Estimated by a model fitted to DFT

{"formula": "rock-salt MgO", "case": "C on O's site next to Sc on Mg's site", "xc": "ML-predicted HSE06", "remark": "shallow levels aren't counted", "E(+3/+2) − E_VBM [eV]": 1.72}
{"formula": "4H-SiC", "case": "V_C-F_i complex", "xc": "estimated HSE06", "remark": "shallow levels aren't counted", "(0/-1) level measured from the valence band maximum [eV]": 2.34}
{"formula": "bixbyite In2O3", "sg": "Ia-3", "case": "Li_In-Zn_In complex", "xc": "ML-estimated HSE06", "remark": "shallow levels aren't counted", "transition level above valence band (+1/0) [eV]": 0.65}
{"formula": "monoclinic HfO2", "case": "Al on Hf's site next to As on Hf's site", "xc": "ML-HSE06", "remark": "shallow levels aren't counted", "+2/+1 level, VBM-referenced [eV]": 0.39}
{"formula": "zinc-blende SiGe", "sg": "F-43m", "case": "S on Si's site next to S on Si's site, an ordered alloy", "xc": "surrogate HSE06", "remark": "shallow levels aren't counted", "position of the +1/0 level above the VBM [eV]": 0.78}
{"formula": "2H-WSe2", "case": "Fe_W substitution beside Ca on the W site", "xc": "estimated HSE06", "remark": "shallow levels aren't counted", "-1/-2 charge-state transition energy above the VBM [eV]": 0.85}
{"formula": "α-quartz SiO2", "case": "B on Si's site next to a vacancy of Si", "xc": "estimated HSE06", "remark": "shallow levels aren't counted", "position of the -2/-3 level above the VBM [eV]": 5.16}
{"formula": "diamond cubic Si", "sg": "Fd-3m", "case": "interstitial Ni immediately neighbouring the Si vacancy", "xc": "ML-estimated HSE06", "remark": "shallow levels aren't counted", "transition level for 0/-1 relative to the VBM [eV]": 0.57}